# Estimates from a network trained on simulations (not simulated directly)

Crystal	Symmetry	Functional	Estimated band gap [eV]
TaSc6ZrB2N6	#35	ML-r2SCAN	0.00